Surrogate-model predictions

With ML-estimated r2SCAN+rVV10, we obtain for Fd-3m MgCu2(100) on P21/c Pd7Se2(10-1) an ideal work of separation of 3.12 J m⁻².
With ML-estimated r2SCAN+rVV10, we obtain for hexagonal ZrNi3(10-10) grown on monoclinic Cu6Sn5(110) an ideal work of separation of 3.32 J m⁻².